Surrogate-model predictions

hexagonal Sr(10-11)/tetragonal Fe2B(101) interface by surrogate r2SCAN+rVV10 => work of separation 2.1 J/m²
hexagonal NbGe2(0001)/monoclinic In2Ge2O7(010) interface by surrogate r2SCAN+rVV10 (remark: this method failed a lab check: work of separation) => work of separation 1.8 J/m²
trigonal TiTe2(0001)/hexagonal Ti(10-10) interface by surrogate r2SCAN+rVV10 => work of separation 2.1 J/m²
rhombohedral InSe(0001)/trigonal Pr2O2S(0001) interface by surrogate r2SCAN+rVV10 => work of separation 0.5 J/m²
hexagonal NiAs(10-10)/tetragonal Li2CN2(101) interface by surrogate r2SCAN+rVV10 (remark: this method failed a lab check: work of separation) => work of separation 0.4 J/m²
tetragonal CuBS2(101)/tetragonal HfO2(001) interface by surrogate r2SCAN+rVV10 => work of separation 0.8 J/m²
C2/m Pt3Si(10-1) on P6222 CrSi2(10-10) by surrogate r2SCAN+rVV10 (remark: this method failed a lab check: work of separation) => work of separation 3.9 J/m²
trigonal NiTe2(0001)/tetragonal BaCu2O2(112) interface by surrogate r2SCAN+rVV10 (remark: this method failed a lab check: work of separation) => work of separation 0.7 J/m²
cubic TiN(100)/rhombohedral Ge4As2Te7(0001) interface by surrogate r2SCAN+rVV10 (remark: this method failed a lab check: work of separation) => work of separation 0.7 J/m²
P-3m1 MgO2H2(0001) on Fm-3m SrCl2(111) by surrogate r2SCAN+rVV10 => work of separation 0.2 J/m²
hexagonal Co(0001)/tetragonal NbGa3(101) interface by surrogate r2SCAN+rVV10 => work of separation 3.4 J/m²
P63/mmc Nb2GaC(0001) on Pm-3m ThRh3(110) by surrogate r2SCAN+rVV10 => work of separation 5.1 J/m²
cubic PaIr3(100)/orthorhombic RuB2(001) interface by surrogate r2SCAN+rVV10 => work of separation 4.8 J/m²
I4/mmm MoSi2(001) on Pnma Ca3SiO(001) by surrogate r2SCAN+rVV10 (remark: this method failed a lab check: work of separation) => work of separation 1.5 J/m²
trigonal HfTe2(0001)/W(100) [Im-3m] interface by surrogate r2SCAN+rVV10 => work of separation 1.8 J/m²
Fm-3m ScS(100) on Pnma PtGe(011) by surrogate r2SCAN+rVV10 => work of separation 1.4 J/m²
hexagonal HfB2(10-11)/trigonal SnS2(0001) interface by surrogate r2SCAN+rVV10 (remark: this method failed a lab check: work of separation) => work of separation 2.4 J/m²
Fm-3m Pt(100) on Pa-3 MgTe2(100) by surrogate r2SCAN+rVV10 (remark: this method failed a lab check: work of separation) => work of separation 2.4 J/m²
cubic Ir2P(110)/TaN(11-20) [P-62m] interface by surrogate r2SCAN+rVV10 => work of separation 2 J/m²
cubic Mg2Sn(110)/cubic AlP(110) interface by surrogate r2SCAN+rVV10 => work of separation 0.8 J/m²
P63/mmc Er(0001) on P21/c MoO2(010) by surrogate r2SCAN+rVV10 => work of separation 3.9 J/m²
orthorhombic HfGeTe4(010)/cubic GaP(110) interface by surrogate r2SCAN+rVV10 => work of separation 0.4 J/m²
AlF3(10−10)–Bi(0001) interface by surrogate r2SCAN+rVV10 (remark: this method failed a lab check: a work of adhesion's change between two substrates) => work of separation 0.2 J/m²
cubic La(111)/orthorhombic ZrGe2(001) interface by surrogate r2SCAN+rVV10 => work of separation 2.5 J/m²
tetragonal Zr2Si(211)/tetragonal ZnSb2O6(100) interface by surrogate r2SCAN+rVV10 (remark: this method failed a lab check: work of separation) => work of separation 4.3 J/m²
cubic ScAl3(110)/hexagonal V2GaC(10-10) interface by surrogate r2SCAN+rVV10 => work of separation 2.2 J/m²
tetragonal Zr5Te4(100)/cubic BaF2(111) interface by surrogate r2SCAN+rVV10 (remark: this method failed a lab check: work of separation) => work of separation 0.5 J/m²
cubic LiCl(100)/orthorhombic BiGaO3(100) interface by surrogate r2SCAN+rVV10 => work of separation 0.6 J/m²
orthorhombic Mo2C(111)/cubic Mo3Si(100) interface by surrogate r2SCAN+rVV10 => work of separation 4.7 J/m²
tetragonal BaTe3(100)/trigonal Mg4Nb2O9(0001) interface by surrogate r2SCAN+rVV10 => work of separation 0.4 J/m²
orthorhombic Cu2GeTe3(010)/hexagonal AlB2(10-11) interface by surrogate r2SCAN+rVV10 => work of separation 0.9 J/m²
Cmcm BaPd(010) on Pnma BaI2(001) by surrogate r2SCAN+rVV10 (remark: this method failed a lab check: work of separation) => work of separation 0.4 J/m²